Estimated by a model fitted to DFT

Mg₃P₂(110) covered by Fe₃Al(110)
functional: ML-r2SCAN+rVV10
remark: this method failed a lab check: work of separation
work of separation: 2 J/m^2

NaCl(100) covered by YZn(100)
functional: ML-r2SCAN+rVV10
remark: this method failed a lab check: work of separation
work of separation: 0.4 J/m^2

Ir₃Ge₇(100) covered by ScGe₂(010)
functional: ML-r2SCAN+rVV10
work of separation: 2.52 J/m^2

SrRuO₃(100) covered by Ta₂C(011̄1)
functional: ML-r2SCAN+rVV10
work of separation: 3.71 J/m^2

SiB₃(100) covered by PrOI(001)
functional: ML-r2SCAN+rVV10
work of separation: 0.43 J/m^2

CuPd(110)/B-terminated MoB₂(0001) stack
functional: ML-r2SCAN+rVV10
remark: this method has passed no lab check, and failed one on pairs that react
work of separation: 3.58 J/m^2

NaI(100) covered by Zr(0001)
functional: ML-r2SCAN+rVV10
remark: this method failed a lab check: work of separation
work of separation: 0.62 J/m^2

BiOI(001) covered by BaZnF₄(010)
functional: ML-r2SCAN+rVV10
work of separation: 0.18 J/m^2

cubic TaN(100) covered by Ta₂Se(001)
functional: ML-r2SCAN+rVV10
work of separation: 1 J/m^2

SrPo(100) covered by SnO₂(100)
functional: ML-r2SCAN+rVV10
work of separation: 1.09 J/m^2

Immm Nb3B4(001) on P63/mmc PtSb(10-10)
functional: ML-r2SCAN+rVV10
work of separation: 3.02 J/m^2

Ca₂GeO₄(100) covered by ScB₂(112̄0)
functional: ML-r2SCAN+rVV10
remark: this method failed a lab check: work of separation
work of separation: 1.59 J/m^2